amorphous SiO2/HfO2 with an oxide layer of Tl / ML-r2SCAN (remark: a learned potential made the glass; this method failed a lab check; the HfO2 is largely crystalline) / threshold shift -1.157 V
amorphous SiO2/HfO2 with a mixed-oxide dipole layer (75% Ba, 25% Yb) / ML-r2SCAN (remark: a learned potential made the glass; this method failed a lab check; the HfO2 is largely crystalline) / threshold shift -1.164 V